FeGe2Lu (No. 65)
functional: ML-r2SCAN
estimated electronic band gap: 0.00 eV

In0.75Ga0.25As/Al0.4375Ga0.5625As0.5Sb0.5 heterostructure, (001) orientation, at the in-plane lattice constant of ZnSe
functional: ML-HSE06 + SOC
remark: this method failed a lab check
conduction band offset Ec(second layer) − Ec(first layer): 0.88 eV

BaCu2HfS4 (No. 23), magnesium at the copper position (Mg_Cu), in the growth environment that most promotes this defect
functional: ML-r²SCAN with HSE06 band edges
remark: further charges may be stable
formation energy ΔEf with the Fermi level at the center of the bandgap: 1.48 eV

(HfO2)0.747(GeO2)0.2(Al2O3)0.053 glass
functional: ML-r²SCAN with HSE06's shift
remark: a learned potential made the glass; this method failed a lab check
estimated Tauc optical gap: 5.35 eV

AgCs8O6(110) surface (No. 123)
functional: ML-r²SCAN+rVV10
γ_surf: 0.31 J/m2

Rb2Si (P-1)
functional: ML-r2SCAN
estimated electronic band gap: 0.00 eV

N5Nb2Sr2 (No. 14)
functional: ML-HSE06+D3
ΔEf: -1.13 eV per atom

FeGeK2O4 (No. 73)
functional: ML-r²SCAN+U and HSE06
optical permittivity ε_opt: 2.92

Rh(001)/Pt2Si(112)
functional: ML-r²SCAN+rVV10
remark: this method failed a lab check
work of separation (WoS): 4.08 J/m2

As6CaMg2S18 (No. 15)
functional: ML-r2SCAN
rigidity modulus: 8.7 GPa

stack with a mixed oxide of vanadium (75%) and sodium (25%) between amorphous SiO2 and amorphous HfO2
functional: ML-r2SCAN
remark: a learned potential made the glass; this method failed a lab check; the HfO2 is largely crystalline
threshold voltage shift: -0.726 V

amorphous Nb88Si8Te4 oxide
functional: ML-r²SCAN+rVV10
remark: a learned potential made the glass
mass per unit volume: 4.04 g/cm³

a-Ti0.8Si0.2O1.71N0.19 on MoSe2 monolayer
functional: ML-r²SCAN with hybrid band edges
remark: a learned potential made the glass; this method failed a lab check
conduction band offset Ec(insulator) − Ec(semiconductor): 0.22 eV

As2BaMnO8 (No. 12)
functional: ML-r²SCAN+U
remark: without LO-TO splitting
highest optical phonon frequency at Γ: 936 1/cm

GaLa2Ni(101) surface (No. 11)
functional: an ML model of the study of adsorption in HSE06+D4 (starting from r²SCAN's structures)
ΔE_O* (HSE06+D4): -2.72 eV

Zn(0001)/WSSe monolayer (Se side down)
functional: ML-r²SCAN+rVV10 with HSE06 band edges
remark: this method failed a lab check
n-type Schottky barrier: 0.84 eV